Machine-learning estimates, not calculations

estimated r2SCAN+rVV10 run on 6H silicon carbide (10-10)/nickel chloride (0001) finished: work of separation per unit area = 0.34 J/m^2
estimated r2SCAN+rVV10 run on iron(100)/NdHg(110) finished: work of separation per unit area = 2.71 J/m^2
estimated r2SCAN+rVV10 run on aluminum(111) on a sodium tantalate (001) substrate (remark: this method failed a lab check: a work of adhesion's change between two substrates) finished: interface separation energy = 0.96 J/m^2
estimated r2SCAN+rVV10 run on Pm-3n V3Sb(100) on P6/mmm CoSn(20-21) finished: work of separation per unit area = 3.13 J/m^2
estimated r2SCAN+rVV10 run on Fd-3m ScNi2(100) on P4/nmm InBi(001) finished: work of separation per unit area = 2.31 J/m^2
estimated r2SCAN+rVV10 run on titanium monoxide (001)/TmTl(100) finished: work of separation per unit area = 2.93 J/m^2
estimated r2SCAN+rVV10 run on Pnma Cr3C(001) on Cmcm HfSi2(010) finished: work of separation per unit area = 5.2 J/m^2
estimated r2SCAN+rVV10 run on P63/mmc La(0001) on P21/c MoO2(10-1) finished: work of separation per unit area = 3.15 J/m^2
estimated r2SCAN+rVV10 run on FeNi3(111)/PZT 50/50 (110) [perovskite (100)] (remark: this method failed a lab check: work of separation) finished: work of separation per unit area = 1.43 J/m^2
estimated r2SCAN+rVV10 run on Nb4N5(001)/rubidium chloride (100) (remark: this method failed a lab check: work of separation) finished: work of separation per unit area = 0.56 J/m^2
estimated r2SCAN+rVV10 run on TbMg(110)/Gd3NbO7(100) (remark: this method failed a lab check: work of separation) finished: work of separation per unit area = 1.7 J/m^2
estimated r2SCAN+rVV10 run on ruthenium dioxide (110)/lanthanum fluorosulfide (001) (remark: this method failed a lab check: work of separation) finished: work of separation per unit area = 1.09 J/m^2
estimated r2SCAN+rVV10 run on BaNbO3(111)/AuZn(111) finished: work of separation per unit area = 2.25 J/m^2
estimated r2SCAN+rVV10 run on CuAl(001)/silver gallium sulfide (101) (remark: this method failed a lab check: work of separation) finished: work of separation per unit area = 1.5 J/m^2
estimated r2SCAN+rVV10 run on Fe3Al2Si4(021)/Rb2PtS2(013) (remark: this method failed a lab check: work of separation) finished: work of separation per unit area = 1.51 J/m^2
estimated r2SCAN+rVV10 run on tungsten carbide (11-20)/beryllium sulfide (100) (remark: this method failed a lab check: work of separation) finished: work of separation per unit area = 2.29 J/m^2